Estimated by a model fitted to DFT

Crystal & Space group & System & Method & Remark & Result \\
\hline
4H-SiC & P63mc & Mg on Si's site next to interstitial Ni & ML-estimated HSE06 & - & E_bind (> 0 is attractive) for p-type limit, EF = Ev 1.04 eV \\
monoclinic HfO2 & P21/c & Na on Hf's site next to Sr on Hf's site & ML-estimated HSE06 & shallow levels aren't counted & transition level (3-/-) above Ev 1.6 eV \\
wurtzite GaN & P63mc & vacancy of Ga next to interstitial Co & estimated HSE06 & - & E_bind (> 0 is attractive) for EF = Ev + Eg/2 4.01 eV \\